Machine-learning estimates, not calculations

| compound | space group | system | method | result |
|---|---|---|---|---|
| c-In₂O₃ | - | titanium on the indium site complexed with titanium on the indium site | ML-predicted HSE | binding energy of the complex for neutral defects (isolated defects minus complex) -0.25 eV |
| monoclinic HfZrO₄ | Pc, no. 7 | yttrium on the zirconium site complexed with beryllium on the hafnium site, modeled as an ordered alloy | ML-estimated HSE | binding energy of the complex for neutral defects (isolated defects minus complex) 1.49 eV |
| baddeleyite-type HfO₂ | - | chromium in an interstitial position complexed with lutetium on the hafnium site | ML-HSE | binding energy of the complex for Lu_Hf (q = -1) + Crᵢ (q = 0) ⇌ (Lu_Hf–Crᵢ) (q = -1) (isolated defects minus complex) 0.18 eV |
| β-Ga2O3 | C2/m | Zr on Ga's site next to interstitial Cr | ML-predicted HSE | binding energy of the complex for Zr_Ga (q = +1) + Crᵢ (q = 0) ⇌ (Zr_Ga–Crᵢ) (q = +1) (isolated defects minus complex) 0.15 eV |
| zinc-blende InP | F-43m | vacancy of P next to interstitial N | ML-estimated HSE | binding energy of the complex for V_P (q = +1) + Nᵢ (q = +1) ⇌ (V_P–Nᵢ) (q = +2) (isolated defects minus complex) 1.57 eV |
| 4H-SiC | - | titanium on the carbon site complexed with silver on the carbon site | estimated HSE | binding energy of the complex for neutral defects (isolated defects minus complex) 1.11 eV |
| diamond-cubic Ge | Fd3̄m, no. 227 | beryllium in an interstitial position complexed with a monovacancy | ML-predicted HSE | binding energy of the complex for V_Ge (q = -2) + Beᵢ (q = 0) ⇌ (V_Ge–Beᵢ) (q = -2) (isolated defects minus complex) 2.56 eV |
| alpha-Al₂O₃ | - | interstitial oxygen complexed with tungsten on the aluminum site | surrogate HSE | binding energy of the complex for W_Al (q = +1) + Oᵢ (q = 0) ⇌ (W_Al–Oᵢ) (q = +1) (isolated defects minus complex) 1.77 eV |
| zinc-blende AlAs | F-43m | Ag on Al's site next to Ca on Al's site | ML-predicted HSE | binding energy of the complex for Ag_Al (q = -1) + Ca_Al (q = -1) ⇌ (Ag_Al–Ca_Al) (q = -2) (isolated defects minus complex) -0.15 eV |
| alpha-quartz SiO₂ | - | calcium on the silicon site complexed with carbon on the oxygen site | ML-estimated HSE | binding energy of the complex for n-type limit, E_F = E_c (isolated defects minus complex) -2.77 eV |
| CuAu-I ordered InGaAs₂ | - | phosphorus on the indium site complexed with aluminum on the gallium site, modeled as an ordered alloy | ML-HSE | binding energy of the complex for neutral defects (isolated defects minus complex) 0.14 eV |
| m-ZrO₂ | - | manganese in an interstitial position complexed with beryllium on the zirconium site | ML-predicted HSE | binding energy of the complex for n-type limit, E_F = E_c (isolated defects minus complex) 0.49 eV |
| hexagonal BN | - | tungsten on the boron site complexed with selenium on the nitrogen site | ML-HSE | binding energy of the complex for Se_N (q = +1) + W_B (q = +1) ⇌ (Se_N–W_B) (q = +2) (isolated defects minus complex) -0.27 eV |
| beta-Si3N4 | P63/m | Nb on Si's site next to a vacancy of Si | estimated HSE | binding energy of the complex for p-type limit, E_F = E_v (isolated defects minus complex) 1.03 eV |
| wurtzite ZnO | P63mc | Ca on Zn's site next to Te on O's site | estimated HSE | binding energy of the complex for neutral defects (isolated defects minus complex) -0.1 eV |
| diamond cubic Si | Fd-3m | Ag on Si's site next to Sb on Si's site | ML-predicted HSE | binding energy of the complex for Ag_Si (q = 0) + Sb_Si (q = +1) ⇌ (Ag_Si–Sb_Si) (q = +1) (isolated defects minus complex) 0.32 eV |
| zinc-blende GaAs | F-43m | Nb on Ga's site next to Si on As's site | estimated HSE | binding energy of the complex for Nb_Ga (q = 0) + Si_As (q = -1) ⇌ (Nb_Ga–Si_As) (q = -1) (isolated defects minus complex) 0.07 eV |
| tetragonal HfSiO₄ | I4₁/amd, no. 141 | yttrium on the silicon site complexed with indium on the hafnium site | ML-predicted HSE | binding energy of the complex for In_Hf (q = -1) + Y_Si (q = +1) ⇌ (In_Hf–Y_Si) (q = 0) (isolated defects minus complex) 0.79 eV |
| Cu2O | Pn-3m | Hf on Cu's site next to N on O's site | ML-predicted HSE | binding energy of the complex for Hf_Cu (q = +1) + N_O (q = -1) ⇌ (Hf_Cu–N_O) (q = 0) (isolated defects minus complex) 0.96 eV |
| cubic CaF₂ | Fm3̄m, no. 225 | nickel in an interstitial position complexed with sodium on the calcium site | ML-estimated HSE | binding energy of the complex for Na_Ca (q = 0) + Niᵢ (q = +2) ⇌ (Na_Ca–Niᵢ) (q = +2) (isolated defects minus complex) 1.7 eV |
| rutile TiO2 | P42/mnm | Mg on Ti's site next to interstitial Be | ML-estimated HSE | binding energy of the complex for Mg_Ti (q = -2) + Beᵢ (q = +1) ⇌ (Mg_Ti–Beᵢ) (q = -1) (isolated defects minus complex) 0.27 eV |
| 2H-AlN | - | manganese in an interstitial position complexed with carbon on the nitrogen site | ML-HSE | binding energy of the complex for C_N (q = -1) + Mnᵢ (q = +1) ⇌ (C_N–Mnᵢ) (q = 0) (isolated defects minus complex) 1.51 eV |
| zinc-blende SiGe | - | nitrogen in an interstitial position complexed with boron on the germanium site, modeled as an ordered alloy | ML-HSE | binding energy of the complex for B_Ge (q = -1) + Nᵢ (q = 0) ⇌ (B_Ge–Nᵢ) (q = -1) (isolated defects minus complex) 0.58 eV |
| 2H-MoS₂ | P6₃/mmc, no. 194 | tin on the molybdenum site complexed with selenium on the sulfur site | ML-predicted HSE | binding energy of the complex for Se_S (q = 0) + Sn_Mo (q = 0) ⇌ (Se_S–Sn_Mo) (q = 0) (isolated defects minus complex) -0.07 eV |